compound & symmetry & system & method & ionization energy [eV] \\
\hline
tetragonal CuMg$_2$InSe$_4$ & #121 & (1 0 1) slab, from the bulk band edges & ML-DFT-r2SCAN & 5.42 \\